Zr2TaMn (space group R-3m) by ML-r2SCAN => volume 19 Å3/atom
La3Mg2Al2Zn2Au (space group P4/m) by ML-r2SCAN => volume 24 Å3/atom